Estimated by a model fitted to DFT

formula & symmetry & case & functional & remark & result \\
\hline
wurtzite AlN & - & Zn-on-Al substitution as a nearest neighbour of the N interstitial & ML-estimated HSE06 & shallow levels aren't counted & 0/-1 ionization level above the VBM 2.98 eV \\
HfZrO4 & Pc & Sr on Hf's site next to interstitial Co, an ordered alloy & surrogate HSE06 & shallow levels aren't counted & position of the +1/0 level above the VBM 1.93 eV \\
hexagonal GeO2 & - & Ta_Ge substitutional defect adjacent to one S atom in place of a host O atom & surrogate HSE06 & shallow levels aren't counted & transition level above valence band (+3/+1) 1.04 eV \\
α-Al2O3 & - & F substituting for O immediately neighbouring Na occupying one Al site & ML-HSE06 & shallow levels aren't counted & 0/-1 level relative to the VBM 1.16 eV \\
rutile TiO2 & P42/mnm & complex of Te replacing an O atom and a Li atom at an interstitial site & ML-predicted HSE06 & shallow levels aren't counted & ε(+7/+5) − E_V 0.76 eV \\
zinc-blende GaAs & F-43m & Ge substituting for Ga adjacent to a single Se atom replacing As & ML-HSE06 & shallow levels aren't counted & energy of the +2/0 transition above the valence band top 1.04 eV \\
hafnon, HfSiO4 & - & substitutional silver on the hafnium sublattice paired with a fluorine atom at an interstitial site & estimated HSE06 & shallow levels aren't counted & ε(0/-1) referenced to the valence band edge 0.93 eV \\
hexagonal BN & - & C occupying one N site and the Mg-on-B substitution on neighbouring sites & ML-estimated HSE06 & shallow levels aren't counted & transition level for 0/-1 relative to the VBM 2.9 eV \\